Estimates for ideal, clean interfaces

Crystal & Method & Remark & Work of separation [J/m^2] \\
\hline
pyrite-type PdSb2 (110)/cubic LuRh2 (110) junction & estimated r2SCAN+rVV10 & - & 3.08 \\
FeB-type ZrGe (010)/tetragonal AgGaSe2 (101) junction & estimated r2SCAN+rVV10 & this method failed a lab check: work of separation & 1.48 \\
Fm-3m NiSi2(110) on Pnma Sb2S3(101) & estimated r2SCAN+rVV10 & this method failed a lab check: work of separation & 0.53 \\
cubic ScS (100)/hexagonal V2AlC (0001) junction & estimated r2SCAN+rVV10 & - & 2.6 \\
hexagonal Sm (0001)/hexagonal Ba4Ta2O9 (0001) junction & estimated r2SCAN+rVV10 & this method failed a lab check: work of separation & 0.73 \\
film of Cd (0001) on O-terminated PtCoO2 (0001) & estimated r2SCAN+rVV10 & this method has passed no lab check, and failed one on pairs that react & 2.37 \\
cubic Nb3Pt (110)/cubic LaNi2 (110) junction & estimated r2SCAN+rVV10 & - & 4.06 \\
orthorhombic Zr2Se (010)/trigonal MgI2 (0001) junction & estimated r2SCAN+rVV10 & this method failed a lab check: work of separation & 0.43 \\
cubic LuMg (111)/cubic TiW (111) [bcc (111)] junction & estimated r2SCAN+rVV10 & - & 3.52 \\
cubic FeNi3 (110)/hexagonal Co (10-11) junction & estimated r2SCAN+rVV10 & - & 4.54 \\
α-Ga (001)/cubic FeCo (110) junction & estimated r2SCAN+rVV10 & - & 3.16 \\
rock-salt HoS (100)/monoclinic Gd3BiO3 (100) junction & estimated r2SCAN+rVV10 & this method failed a lab check: work of separation & 1.53 \\
monoclinic CuAl (001)/cubic K2PdCl6 (111) junction & estimated r2SCAN+rVV10 & this method failed a lab check: work of separation & 1.3 \\
tetragonal Ba2Nb5O9 (001)/trirutile MgSb2O6 (001) junction & estimated r2SCAN+rVV10 & this method failed a lab check: work of separation & 2.92 \\
tetragonal Mo5Ge3 (110)/orthorhombic BaSi2O5 (100) junction & estimated r2SCAN+rVV10 & this method failed a lab check: work of separation & 0.39 \\
rhombohedral TlBiTe2 (0001)/monoclinic GaTe (20-1) junction & estimated r2SCAN+rVV10 & - & 0.19 \\
tetragonal BaNb4O6 (001)/tetragonal Zr2Si (001) junction & estimated r2SCAN+rVV10 & - & 2.88 \\
tetragonal NbP (101)/B2 YAg (111) junction & estimated r2SCAN+rVV10 & - & 3.07 \\
α-V2C (111)/tetragonal Sn (100) junction & estimated r2SCAN+rVV10 & - & 2.83 \\
Cmcm Pd3Te2(021) on P6/mmm LaGa2(0001) & estimated r2SCAN+rVV10 & - & 2.7 \\
R-3m Bi2Te3(0001) on P-3m1 Sm2O2S(0001) & estimated r2SCAN+rVV10 & - & 0.34 \\
cubic ZrB12 (111)/hexagonal BaAgP (0001) junction & estimated r2SCAN+rVV10 & this method failed a lab check: work of separation & 1.33 \\
rock-salt LiF (100)/tetragonal CuGaSe2 (110) junction & estimated r2SCAN+rVV10 & - & 0.2 \\
cubic HfB12 (111)/hexagonal Be (0001) junction & estimated r2SCAN+rVV10 & - & 4.2 \\